Values estimated by a neural network for real and hypothetical materials

We ran ML-r2SCAN+rVV10 on a-Si$_{0.61}$B$_{0.39}$O$_{0.81}$N$_{0.663}$ (remark: a learned potential made the glass) and found that its density is 2.35 g cm⁻³.
When amorphous 87.1ZnO·7.5Ga$_2$O$_3$·5.4SiO$_2$ is calculated with ML-r2SCAN+rVV10 (remark: a learned potential made the glass), the density is 5.26 g cm⁻³.
When a-Si$_{0.61}$Al$_{0.39}$O$_{0.979}$N$_{0.551}$ is calculated with ML-r2SCAN+rVV10 (remark: a learned potential made the glass), the density is 2.85 g cm⁻³.
When amorphous Sb42Ge14Se44 is calculated with ML-r2SCAN+rVV10 (remark: a learned potential made the glass), the density is 5.30 g cm⁻³.
When amorphous Ta79Si15Ti6 oxide is calculated with ML-r2SCAN+rVV10 (remark: a learned potential made the glass), the density is 6.53 g cm⁻³.
We ran ML-r2SCAN+rVV10 on amorphous 35.6HfO$_2$·27.8ZrO$_2$·25.6TiO$_2$·11.1Ta$_2$O$_5$ (remark: a learned potential made the glass) and found that its density is 6.99 g cm⁻³.
We ran ML-r2SCAN+rVV10 on a-Si$_{0.52}$B$_{0.48}$O$_{0.79}$N$_{0.647}$ (remark: a learned potential made the glass) and found that its density is 2.28 g cm⁻³.
When amorphous 37La$_2$O$_3$·47.9SiO$_2$·15.1HfO$_2$ is calculated with ML-r2SCAN+rVV10 (remark: a learned potential made the glass), the density is 5.50 g cm⁻³.